ML-r²SCAN+rVV10 predicts that P-4m2 InGaP2(100) [zincblende (110)]/Fm-3m Li2S(110) (remark: this method failed a lab check) has a work of separation of 1.3 J/m2. ML-r²SCAN+rVV10 gives P6_3/mmc NbSe2(0001)/Pm-3m SrTiO3(100), lattice match 3 (remark: this method failed a lab check) a work of separation of 0.5 J/m2. ML-r²SCAN+rVV10 gives I-42m Cu2HgSiTe4(110) on Fm-3m La(111), fit 3 (remark: this method failed a lab check) a work of separation of 2.3 J/m2. ML-r²SCAN+rVV10 predicts that Fm-3m VH2(111)/R-3m Al4C3(0001) (remark: this method failed a lab check) has a work of separation of 0.9 J/m2. ML-r²SCAN+rVV10 predicts that Pm-3m VIr3(100)/P6_3/mmc Zr(0001), lattice match 4 (remark: this method failed a lab check) has a work of separation of 6.0 J/m2. ML-r²SCAN+rVV10 gives Pa-3 RuTe2(110)/F-43m ErNiSb(100) (remark: this method failed a lab check) a work of separation of 2.0 J/m2. ML-r²SCAN+rVV10 predicts that Im-3m Fe(110)/Fm-3m PbS(100) (remark: this method failed a lab check) has a work of separation of 2.0 J/m2. ML-r²SCAN+rVV10 predicts that Cmcm Pd3S(001)/R-3m KNdTe2(10-14) (remark: this method failed a lab check) has a work of separation of 1.4 J/m2. ML-r²SCAN+rVV10 predicts that P4_2/mnm TiO2(110)/I4/mmm Bi2O2Se(103) (remark: this method failed a lab check) has a work of separation of 0.6 J/m2. ML-r²SCAN+rVV10 gives Pbcn BiVO4(010)/Pnma LaRhO3(110) (remark: this method failed a lab check) a work of separation of 1.4 J/m2. ML-r²SCAN+rVV10 gives R-3m KPrO2(10-14)/P6_3/mmc MoS2(0001) (remark: this method failed a lab check) a work of separation of 0.4 J/m2. ML-r²SCAN+rVV10 predicts that F-43m BeTe(110) on Fm-3m CoSi2(110) (remark: this method failed a lab check) has a work of separation of 1.6 J/m2. ML-r²SCAN+rVV10 gives I4/mmm In(110)/I4/mmm K2MgH4(001) (remark: this method failed a lab check) a work of separation of 0.4 J/m2. ML-r²SCAN+rVV10 gives P2_1/m HfTe3(001)/R-3m Ti8C5(01-15) (remark: this method failed a lab check) a work of separation of 1.8 J/m2. ML-r²SCAN+rVV10 gives Pm-3m PrHg(110)/Cmcm Fe3Al2Si4(010) (remark: this method failed a lab check) a work of separation of 2.6 J/m2. ML-r²SCAN+rVV10 predicts that I4_1/a SrZnF4(001)/P6_3mc ZnO(11-20) (remark: this method failed a lab check) has a work of separation of 1.6 J/m2. ML-r²SCAN+rVV10 gives P6_322 BaAl2O4(0001)/Fm-3m PtSn2(110) (remark: this method failed a lab check) a work of separation of 0.9 J/m2. ML-r²SCAN+rVV10 gives C2/c Bi2Se3O10(100)/Fd-3m Ge(100) (remark: this method failed a lab check) a work of separation of 0.8 J/m2. ML-r²SCAN+rVV10 gives Fm-3m NaCl(100)/Fddd Ag2SO4(001) (remark: this method failed a lab check) a work of separation of 0.5 J/m2. ML-r²SCAN+rVV10 gives Fm-3m CdF2(111)/P-3m1 Tm2O2S(0001) (remark: this method failed a lab check) a work of separation of 1.7 J/m2. ML-r²SCAN+rVV10 predicts that Fm-3m Ni(100) on Cmc21 BaZnF4(010) (remark: this method failed a lab check) has a work of separation of 0.6 J/m2. ML-r²SCAN+rVV10 gives Pm-3m ZrIr3(111) on Cmc21 Si2N2O(110) (remark: this method failed a lab check) a work of separation of 2.6 J/m2. ML-r²SCAN+rVV10 predicts that P63/m AcBr3(10-11) on Fd-3m C(100) (remark: this method failed a lab check) has a work of separation of 0.5 J/m2. ML-r²SCAN+rVV10 gives Fm-3m LiF(100)/Fd-3m HfMo2(111) (remark: this method failed a lab check) a work of separation of 1.0 J/m2.